{"compound": "Hf2Sc2Al2CoIr", "space_group": "P-3m1", "method": "ML-r²SCAN", "dip reflectance [%]": 45}
{"compound": "Ba5Sb", "space_group": "C2/m", "method": "ML-r²SCAN", "dip reflectance [%]": 35}